# ML estimates for possibly hypothetical materials (not first-principles results)

According to ML-r2SCAN, v(O)× in strontium metaniobate (SrNb2O6) (space group Pbam) (O-rich) has a formation energy of 5.63 eV.
At the ML-r2SCAN with HSE06's shift level, amorphous aluminum silicon hafnium oxynitride (Al0.53Si0.33Hf0.14O1.417N0.212) (remark: a learned potential made the glass; this method failed a lab check) shows a predicted Tauc gap of 5.25 eV.